Ru2Si on CdTe(001) by ML-DFT (r2SCAN) -> interfacial energy σ 1.30 J m-2
film of monoclinic Pd7Se2(001) on tetragonal Nb3B2(100) by ML-r2SCAN+rVV10 (remark: this method failed a lab check) -> work of interfacial separation 4.52 J m-2
monoclinic MgAl7As9 (Cc, No. 9), (20-1)-oriented surface by ML-r2SCAN+rVV10 -> ionization energy 5.22 eV
hexagonal AlTh4N3 (P63/mmc, No. 194), (10-10)-oriented surface by ML-RPBE -> Cl adsorption energy (RPBE) -2.56 eV
MgWO4(−111)–CuAu(101) interface by ML-r2SCAN+rVV10 with HSE06 band edges -> barrier height ΦBn 0.93 eV
hexagonal TaCoGa (P63/mmc, No. 194) by ML-DFT (r2SCAN) -> free-carrier plasma frequency 4.09 eV
Li2Dy2C2O7 (R32) by ML-DFT (r2SCAN) (remark: without LO-TO splitting) -> highest optical phonon frequency at Γ 1428 1/cm
amorphous Zn37As17Se46 by ML-r2SCAN+rVV10 (remark: a learned potential made the glass) -> material density 4.79 g/cc
a-Y0.69Te0.17W0.14O1.79 by ML-r2SCAN+rVV10 (remark: a learned potential made the glass) -> material density 5.65 g/cc
β-Al0.5In0.25Ga1.25O3–β-Al1.5In0.25Ga0.25O3 heterointerface, (010) orientation, at the in-plane lattice constant of β-Ga2O3 by an ML model of a dielectric-dependent hybrid with spin–orbit coupling (remark: this method failed a lab check) -> conduction band offset of β-Al1.5In0.25Ga0.25O3 with respect to β-Al0.5In0.25Ga1.25O3 0.74 eV
Si0.125Ge0.875/In0.0625Al0.9375As on GaAs(001) by ML-HSE06 with spin–orbit coupling (remark: this method failed a lab check) -> valence band offset of Si0.125Ge0.875 with respect to In0.0625Al0.9375As 1.05 eV
a-Se0.37Ge0.34S0.16Sb0.13 by ML-r2SCAN with HSE06's shift (remark: a learned potential made the glass; this method failed a lab check) -> estimated E_Tauc 1.06 eV
monoclinic CaNiTiF6 (Cm, No. 8), at T = 300 K by ML-r2SCAN+U -> isotopically pure κph 2.94 W/(m·K)
MgCeF6 (C2), at 300 K by ML-DFT (r2SCAN) -> isotopically pure κph 2.28 W/(m·K)
amorphous silicon yttrium magnesium oxynitride (Si0.51Y0.28Mg0.21O0.967N0.455) by an ML model of a learned potential -> mass density ρm 3.60 g/cc
amorphous Si81Ti10Al9 oxide by ML-r2SCAN+rVV10 (remark: a learned potential made the glass) -> modulus of elasticity in tension 66 GPa
Al4GeC4 (Pnnm) by ML-r2SCAN, quasi-harmonic to first order -> direction-averaged linear expansion coefficient αL(300 K) computed with the r2SCAN functional 5.1 10⁻⁶/K
orthorhombic ThSnS3 (Pnma, No. 62), at T = 300 K by ML-r2SCAN+rVV10 -> isotopically pure κph 1.41 W/(m·K)
monoclinic KCu3Ti2O6 (C2/m, No. 12), (110)-oriented surface by ML-DFT (r2SCAN) -> surface energy 0.64 J m-2
a-Zn0.81Hf0.19O1.19 by ML-r2SCAN+rVV10 (remark: a learned potential made the glass) -> modulus of elasticity in tension 98 GPa
In0.1875Ga0.8125As0.75Sb0.25/Hg0.0625Zn0.9375Se on Ge(110) by ML-HSE06 with spin–orbit coupling (remark: this method failed a lab check) -> valence band offset of In0.1875Ga0.8125As0.75Sb0.25 with respect to Hg0.0625Zn0.9375Se 1.33 eV
film of α2-Ti3Al(0001) on tetragonal SrO2(001) by ML-r2SCAN+rVV10 (remark: this method failed a lab check) -> work of interfacial separation 6.96 J m-2
triclinic Rb4Co3PdF12 (P1, No. 1), at T = 300 K by ML-DFT (r2SCAN) -> isotopically pure κph 1.12 W/(m·K)
amorphous Sb23S49Se28 by an ML model of a learned potential -> mass density ρm 3.91 g/cc
solid solution of niobium in cobalt at a temperature of 600 K by ML-DFT (r2SCAN) -> free energy of solute segregation to grain boundaries -0.55 eV
Ba2Hf2Ni5P9 (P4/mmm) by ML-DFT (r2SCAN) -> bulk modulus B 102 GPa
monoclinic BaZrO3 (P21/m, No. 11), (001)-oriented surface, from the bulk band edges by ML-DFT (r2SCAN) -> ionization energy 5.35 eV
a-Al0.7Ti0.3Te1.65 gate dielectric on 4H-SiC by ML-r2SCAN with hybrid band edges (remark: a learned potential made the glass; this method failed a lab check) -> conduction band offset (Al0.7Ti0.3Te1.65 minus 4H-SiC) 0.50 eV
amorphous Nb15Te62Se15S8 by ML-DFT (r2SCAN) (remark: a learned potential made the glass) -> static k value 26.9
amorphous Ge22S31Te47 by ML-r2SCAN with HSE06's shift (remark: a learned potential made the glass; this method failed a lab check) -> estimated E_Tauc 0.89 eV
GdSi2 on 4H-SiC(000-1) by ML-DFT (r2SCAN) -> interfacial energy σ 1.50 J m-2
monoclinic BaAg2SnO4 (P21, No. 4), vacancy on the Ag sublattice by ML-hybrid DFT (HSE06) (remark: further charges may be stable) -> (0/-1) CTL above the VBM 0.39 eV